compound  symmetry  case  method  CBM depth below vacuum [eV]
Sc₂(SO₃)(SO₄)(TeO₃)  P2₁/c  (100) slab, from the bulk band edges  ML-HSE06 hybrid DFT  2.96
GeS₂ (101)  I4₁/acd  from the bulk band edges  ML-r2SCAN+rVV10  3.88
ScZr₃N₅ (10-1)  P2₁/m  from the bulk band edges  ML-HSE06 hybrid DFT  3.43
PdSi₃P₄ (010)  Pmn2₁  from the bulk band edges  ML-HSE06 hybrid DFT  4.50
H2Si2C2O  P-3m1  (10-10) surface, from the bulk band edges  ML-HSE06 hybrid DFT  1.43
Mn₂V₂O₇ (011)  P2₁/c  from the bulk band edges  ML-HSE06 hybrid DFT  4.41
CaLa₂RuO₆ (001)  P2₁/c  from the bulk band edges  ML-r2SCAN+U  2.66
LiSr₂TcO₆ (001)  P2₁/c  from the bulk band edges  ML-HSE06 hybrid DFT  2.94